Estimates, from a fitted model

ML-estimated formation enthalpy [eV/at.]
K6NiO4 | -1.34
Co2CsGe2H3O8 | -1.58
Zr0.9Sc0.1O1.9091 (space group P42/nmc) | -3.80
HfOSe | -2.68
Ca2Ti | 0.05
Pb7Ni3 | 0.00
Al3Sr | -0.26
GeH2O3 | -1.49